Predictions of a model fitted to DFT for real and hypothetical materials

ML-r²SCAN+rVV10 run on amorphous Mg24Ta44S32 (remark: a learned potential made the glass) finished: density = 8.71 g cm⁻³
ML-r²SCAN+rVV10 run on melt-quenched amorphous Ge₀.₄₇As₀.₂₃Te₀.₃ (remark: a learned potential made the glass) finished: density = 5.33 g cm⁻³
ML-DFT-r2SCAN run on melt-quenched amorphous Y₀.₂₄Si₀.₇₆ (remark: a learned potential made the glass) finished: density = 4.16 g cm⁻³
ML-DFT-r2SCAN run on a-Ni–Hf–Co (70 at.% Ni, 20 at.% Hf and 10 at.% Co) (remark: a learned potential made the glass) finished: density = 10.99 g cm⁻³
ML-r²SCAN+rVV10 run on melt-quenched amorphous TiLaOxNy (Ti:La = 55:45, O:N = 95:5) (remark: a learned potential made the glass) finished: density = 5.18 g cm⁻³
ML-r²SCAN+rVV10 run on melt-quenched amorphous Ga₀.₉₇Ti₀.₀₃O₁.₅₁₅ (remark: a learned potential made the glass) finished: density = 5.20 g cm⁻³
ML-r²SCAN+rVV10 run on melt-quenched amorphous Si₀.₆₆Al₀.₁₃Ge₀.₁₂Ta₀.₀₉O₁.₉₈ (remark: a learned potential made the glass) finished: density = 2.91 g cm⁻³
ML-r²SCAN+rVV10 run on amorphous Sn49In46Zr5 oxide (remark: a learned potential made the glass) finished: density = 6.66 g cm⁻³
ML-r²SCAN+rVV10 run on melt-quenched amorphous Hf₀.₄Zn₀.₃₁Sn₀.₂₂In₀.₀₇O₁.₆₅₅ (remark: a learned potential made the glass) finished: density = 7.67 g cm⁻³
ML-r²SCAN+rVV10 run on amorphous La45Si39Y16 oxynitride with 28% N (remark: a learned potential made the glass) finished: density = 5.05 g cm⁻³
ML-r²SCAN+rVV10 run on amorphous Si60Al26Y14 oxide (remark: a learned potential made the glass) finished: density = 2.86 g cm⁻³
ML-r²SCAN+rVV10 run on melt-quenched amorphous In₀.₀₇As₀.₄₉Se₀.₄₄ (remark: a learned potential made the glass) finished: density = 4.73 g cm⁻³
ML-r²SCAN+rVV10 run on melt-quenched amorphous Hf₀.₇B₀.₁₅Si₀.₀₈Al₀.₀₇O₁.₈₉ (remark: a learned potential made the glass) finished: density = 7.65 g cm⁻³
ML-DFT-r2SCAN run on amorphous Zr36Fe52P12 (remark: a learned potential made the glass) finished: density = 6.89 g cm⁻³
ML-DFT-r2SCAN run on amorphous Co66B17Nb17 (remark: a learned potential made the glass) finished: density = 8.51 g cm⁻³
ML-r²SCAN+rVV10 run on melt-quenched amorphous Zr₀.₆₈Te₀.₃₂O₂ (remark: a learned potential made the glass) finished: density = 5.38 g cm⁻³